formula	functional	mass density ρm [g/cm3]
amorphous Ga0.05Sb0.09Te0.19Se0.67	an ML model of a learned potential	4.83
amorphous Al0.77Mg0.23O1.385	an ML model of a learned potential	2.88
amorphous Y0.49La0.27Si0.24O1.62	an ML model of a learned potential	4.95
amorphous Ru79Se21 oxide	an ML model of a learned potential	4.41